ML estimates for materials that may not exist (not simulated directly)

Pt3In on ZnO(000-1) by ML-r²SCAN → interfacial energy 1.0 J/m^2